Approximate values: calculated results with some random noise added.

For reference, the approximate r²SCAN (Ansatz, on a learned potential's structure, mesh ang: 32) average segregation energy per defect for the O-doped Cu Σ3(112) grain boundary (interstitial site 1) is about -0.78 eV.
The table lists the approximate r²SCAN+rVV10 with HSE06 band edges hole injection barrier for P63/mmc V2GaC(0001) on P3121 Te(10-10) (remark: this method failed a lab check: a barrier's change between two metals on one substrate) as about -0.23 eV.
System: the Hf_Al-S_N complex in aluminum nitride; functional: approximate r2SCAN; relative energy of the most stable configuration found at 3.08 Å separation (q = +2, closest pair set to zero): -0.54 eV.
Based on approximate r²SCAN+rVV10 with HSE06 band edges, the VBM of phosphorene relative to ZrNCl for a vertical ZrNCl/phosphorene heterostructure of monolayers (remark: this method failed a lab check: barrier for holes) is estimated at about 2.55 eV.
The VBM of Zn3Mo2O9 relative to CaSb2O6 obtained with approximate r²SCAN+rVV10 with HSE06 band edges for P21/m Zn3Mo2O9(001) on P-31m CaSb2O6(10-11) is about 0.8 eV.
With approximate HSE06, the metastable (3−/4−) charge transition level below the CBM for the Ge_Si-Ge_Si complex in beta-silicon nitride (remark: Ge_Si–Ge_Si(-4) has rearranged away from the named sites; Ge_Si–Ge_Si(-4) may not be converged; some electrons of Ge_Si–Ge_Si(-4) may be the host's own) is about 1.13 eV.
In the case of Mg migration by the vacancy mechanism in Ni (Fm-3m, fcc, on Ni's site, paired with a vacancy of Ni), the 3D migration barrier from approximate r2SCAN is about 0.75 eV.
With the approximate r2SCAN functional, the upper bound to the energy barrier for migration in three dimensions for S migration by the interstitial mechanism in Al2O3 (C2/m, θ-phase, charge -2) works out to 4.6 eV.
Turning to Al for Si in plane 2 (site 1, with 2 Ge and 2 Si as neighbours) at a contact of amorphous Ti0.50(Si,Ge)0.50 on Si0.5Ge0.5, wide sample 7, the approximate HSE06 + SOC ΔSBH for electrons amounts to about 0.04 eV.
For Nb on Zr's site next to Si on Zr's site in monoclinic ZrO2 (P21/c), approximate PBE0 gives the (2+/+) charge transition level above the VBM as about 1.34 eV.
We report the approximate r2SCAN energy of the highest saddle point for an impurity jump for S migration by the vacancy mechanism in Si (Fd-3m, diamond-cubic, on Si's site, paired with a vacancy of Si, charge +1, unpaired electrons: 1) (remark: The lowest form's or the saddle's largest moves, in the smaller cell and then in HSE06, add up to over 0.8 Å, so HSE06's value is less sure) as 2.30 eV.
The short answer is that the approximate HSE06 + SOC VBM of ZnS0.0625Se0.9375 relative to AlAs for the ZnS1−xSex (x = 0.9375)/AlAs heterojunction, strained to Ge (110) is -0.5 eV.
The energy of the highest saddle point for an impurity jump obtained with approximate HSE06 for diffusion of Ga-site B via Ga vacancies in gallium nitride (q=-3) is 2.1 eV.
For the point defect C_O in monoclinic HZO (Pc, an ordered alloy), we find the approximate r2SCAN metastable (2+/+) charge transition level above the VBM to be 2.35 eV.
For the Be_Ga-V_O complex in beta-gallium oxide, approximate PBE0 gives the binding energy of the complex (positive if bound) for (Be_Ga-V_O)^{+} from Be_Ga^{-} + V_O^{2+} as 1.36 eV.
For the Sn_Si-V_Si complex in silicon, the approximate HSE06 (−/2−) charge transition level above the VBM is about 1.12 eV.
The table lists the approximate HSE06 binding energy of the complex (positive if bound) for neutral defects for the La_Zr-Sr_Hf complex in monoclinic HZO (Pc, an ordered alloy) as 0.43 eV.
